At the ML-r²SCAN+rVV10 level, a cubic Ge(100)/hexagonal InGaO3(11-20) junction shows a smallest cross-interface atomic separation of 1.87 Å.
According to ML-r2SCAN, CrCsFr2F6 (Fm-3m) has an electron DOS mass mde of 8.6 m₀.
According to ML-r²SCAN+rVV10, KLiBaSe2 (C2/m) has a predicted min. direct gap (incl. SOC) of 2.73 eV.
According to ML-r2SCAN, PdAgF6 (P-1) (at 300 K) has a CV/V of 2.62 MJ/(m³ K).